Estimated by a model fitted to DFT

SrSn(001) [Cmcm]/Au(111) [Fm-3m] interface by surrogate r2SCAN+rVV10 → work of separation 1.7 J m-2
Pm-3m YPd3(110) on R3m BaTiO3(11-20) by surrogate r2SCAN+rVV10 (remark: this method failed a lab check: work of separation) → work of separation 2 J m-2
Ba(110) on Nb2O5(110) (B-type pentoxide structure) by surrogate r2SCAN+rVV10 (remark: this method failed a lab check: a work of adhesion's change between two substrates) → work of separation 2.2 J m-2
LaRh2(110) [Fd-3m]/HfMo2(110) [Fd-3m] interface by surrogate r2SCAN+rVV10 → work of separation 5.1 J m-2
Sb2Se3(101) [Pnma]/KTaO3(110) [Pm-3m] interface by surrogate r2SCAN+rVV10 → work of separation 0.5 J m-2
FePt(101) [P4/mmm]/MoSi2(110) [I4/mmm] interface by surrogate r2SCAN+rVV10 → work of separation 3.9 J m-2
Mo2C(111) [Pbcn]/YNi2(100) [Fd-3m] interface by surrogate r2SCAN+rVV10 → work of separation 4 J m-2
ScGe(111) [Cmcm]/NbRu(110) [P4/mmm] interface by surrogate r2SCAN+rVV10 → work of separation 3.6 J m-2
Pt2Si3(0001) [P63/mmc]/SrPd5(11-21) [P6/mmm] interface by surrogate r2SCAN+rVV10 → work of separation 3.4 J m-2
Pm-3m TbHg(110) on Pm-3m LaAlO3(110) by surrogate r2SCAN+rVV10 (remark: this method failed a lab check: work of separation) → work of separation 2 J m-2
MgAl2Se4(0001) [R-3m]/InF3(0001) [R-3c] interface by surrogate r2SCAN+rVV10 → work of separation 0.2 J m-2
P63/mmc Nb2AlC(10-10) on Fm-3m Al(100) by surrogate r2SCAN+rVV10 → work of separation 2.4 J m-2